Calculated results with some random noise added

| Crystal | System | Method | Fixed-charge binding energy for Sr_Hf(-2) + Sr_Hf(-2) → Sr_Hf–Sr_Hf(-4) [eV] |
|---|---|---|---|
| baddeleyite-type HfO2 | complex of substitutional strontium on the hafnium sublattice and a Sr_Hf substitution | approximate HSE06 | -0.29 |